Surrogate-model predictions

Crystal & Symmetry & Case & Theory & Binding energy (positive if they attract) (between neutral defects) [eV] \\
\hline
θ-Al2O3 & C2/m & nearest-neighbor pair of the O vacancy and Li substituting for Al & ML-predicted HSE06 & 7.16 \\